Surrogate-model predictions for real and hypothetical materials

- PdAg2Au9 [C2]: ML-r2SCAN meta-GGA bulk modulus K 147 GPa
- Si13H13FN2OS [P-1]: ML-r²SCAN+rVV10 average electron effective mass 2.01 mₑ
- Se5Sr3Zr [P21/c, no. 14]: ML-r2SCAN meta-GGA average electron effective mass 1.04 mₑ
- CeFO [P4/nmm, no. 129]: ML-r²SCAN+U hole eff. mass 22.5 mₑ
- PbTi0.75Hf0.25O3/PbGe0.75Ti0.25O3 heterojunction grown on LSAT(001): an ML model of a dielectric-dependent hybrid + SOC (remark: this method failed a lab check) VBO (PbHf0.25Ti0.75O3 − PbTi0.25Ge0.75O3) 0.26 eV
- monazite-structured LaPO4(010) with an Ag(111) overlayer: ML-r²SCAN+rVV10 with HSE06 band edges barrier height Φ_Bn 3.60 eV
- K5Li4NpS13Ti3 [C2/c, no. 15], sulfur-on-potassium antisite defect (SK): ML-r²SCAN with HSE06 band edges (remark: further charges may be stable) (1+/0) defect level above the top of the valence band 0.83 eV
- GaO6RuZn2 [C2/m, no. 12]: ML-r2SCAN meta-GGA hole eff. mass 2.97 mₑ